These calculated values have been blurred a little, so none is exact.

The pairing energy (positive if bound) for neutral pair from neutral constituents for Zn on Ga's site next to interstitial H in zinc-blende GaP (F-43m), according to approximate DFT-HSE06, is 3.22 eV.
For In0.5Al0.5As0.5Sb0.5/GaSb on GaSb(001), the valence band step from GaSb to In₀.₅Al₀.₅As₀.₅Sb₀.₅ at the approximate HSE06+SOC level of theory is -0.37 eV.
The approximate r²SCAN with HSE06 band edges Schottky barrier Φ_p for ScRu deposited on AlGaN₂(101̄0) (remark: this method failed its lab check) is 2.56 eV.
We consider substitutional Ca on the Zr site neighboring substitutional Ti on the Zr site (Ca_Zr–Ti_Zr) in monoclinic ZrO₂ (remark: the host may rearrange around Ca_Zr–Ti_Zr(0); the host may rearrange around Ca_Zr(0)), for which the approximate DFT-HSE06 pairing energy (positive if bound) for neutral pair from neutral constituents is 0.52 eV.
With the approximate PBE0 functional, the pairing energy (positive if bound) for Ga_Zr[−1] + Nb_Zr[0] → (Ga_Zr–Nb_Zr)[−1] for substitutional Ga on the Zr site neighboring substitutional Nb on the Zr site (Ga_Zr–Nb_Zr) in monoclinic ZrO₂ works out to 0.23 eV.
The value we adopt for the approximate DFT-HSE06 metastable (−1/−2) CTL below the CBM of substitutional Sr on the Hf site neighboring substitutional Sr on the Hf site (Sr_Hf–Sr_Hf) in ordered Hf₀.₅Zr₀.₅O₂ (Pc, #7, ordered alloy) is 4.3 eV.
Going by approximate HSE06+SOC, the conduction band step from In₀.₈₁₂₅Al₀.₁₈₇₅As₀.₈₁₂₅Sb₀.₁₈₇₅ to GaAs₀.₀₆₂₅Sb₀.₉₃₇₅ for an In₀.₈₁₂₅Al₀.₁₈₇₅As₀.₈₁₂₅Sb₀.₁₈₇₅/GaAs₀.₀₆₂₅Sb₀.₉₃₇₅ heterostructure, strained to InAs (110) should be 0.4 eV.
The migration energy for two-dimensional diffusion in the (0 0 1) plane for Si migration by the interstitial mechanism in MoS2 (P63/mmc, bulk 2H, charge 0), according to approximate DFT-HSE06, is 0.35 eV.
Note that the approximate dielectric-dependent hybrid+SOC valence band step from SrSn₀.₇₅Ti₀.₂₅O₃ to PbZrO₃ for a PbZrO₃/SrSn₀.₇₅Ti₀.₂₅O₃ heterostructure, strained to SrHfO₃ (001) is 1.20 eV.
In the approximate DFT-HSE06 description of substitutional Ga on the Si site (Ga_Si) in α-quartz SiO₂, the (+1/0) CTL below the CBM is 7.58 eV.
Approximate r²SCAN (VASP, relaxed) puts the segregation energy with respect to a bulk site for a substitutional gallium impurity at the Si₀.₅Ge₀.₅/amorphous Ti₀.₃₃(Si,Ge)0.67 junction (sample 3, atomic plane 1, germanium site 3, adjacent to 2 titanium, 1 germanium and 2 silicon atoms) at about -0.5 eV.
Approximate DFT-r2SCAN predicts the most negative segregation energy for Te-doped Ni at 800 K to be -1.2 eV.
The approximate DFT-HSE06 data give the pairing energy (positive if bound) for neutral pair from neutral constituents for substitutional N on the O site neighboring a H interstitial defect (N_O–Hᵢ) in alpha-Al₂O₃ (R3̄c, #167) as about 6.05 eV.
